Estimated by a model fitted to DFT

Cmcm AgCuS(110) on R-3m Ba3Nb2O8(01-12) by ML-r²SCAN+rVV10 -> work of separation 0.7 J/m²
LuMg(110) grown on MgH2(100) by ML-r²SCAN+rVV10 (remark: this method failed a lab check: work of separation) -> work of separation 1.7 J/m²
VH2(111) grown on Ti(0001) by ML-r²SCAN+rVV10 -> work of separation 4.2 J/m²
ErSb(100) grown on Sc3InN(100) by ML-r²SCAN+rVV10 -> work of separation 2.5 J/m²
ScGe2(021) grown on Al(111) by ML-r²SCAN+rVV10 -> work of separation 1.8 J/m²
NiSb2(110) grown on Hf2Ge(211) by ML-r²SCAN+rVV10 -> work of separation 2.7 J/m²
I4/mcm Mo5Si3(100) on I-42m V3S(110) by ML-r²SCAN+rVV10 -> work of separation 4.2 J/m²
NbSe2(0001) grown on MgAu(111) by ML-r²SCAN+rVV10 -> work of separation 1.4 J/m²
P42/mnm V8N(100) on F-43m SiC(110) by ML-r²SCAN+rVV10 (remark: this method failed a lab check: work of separation) -> work of separation 5.6 J/m²
TmIn3(111) grown on Ti3AlN(110) by ML-r²SCAN+rVV10 -> work of separation 3.1 J/m²
Zn(0001) grown on NaBr(100) by ML-r²SCAN+rVV10 (remark: this method failed a lab check: work of separation) -> work of separation 0.4 J/m²
HfC(100) grown on KPrO2(10-14) by ML-r²SCAN+rVV10 (remark: this method failed a lab check: work of separation) -> work of separation 0.7 J/m²
Ba(110) bonded to Re-terminated rhenium diboride-structured ReB2(0001) by ML-r²SCAN+rVV10 (remark: this method has passed no lab check, and failed one on pairs that react) -> work of separation 2.1 J/m²
P21/c Pt5Se4(001) on Cmcm TaB(010) by ML-r²SCAN+rVV10 -> work of separation 3.4 J/m²
TiO(001) grown on InGaSb2(100) [zincblende (110)] by ML-r²SCAN+rVV10 (remark: this method failed a lab check: work of separation) -> work of separation 1.3 J/m²
SrMg(111) grown on CoPt(100) by ML-r²SCAN+rVV10 -> work of separation 3.6 J/m²